Compound	Symmetry	Functional	E_f [eV/atom]
Rb₂Sb₂Te₅	P1̄, no. 2	ML-r2SCAN+rVV10	-0.52
Rb3Li3P2	P3m1	ML-r²SCAN	-0.52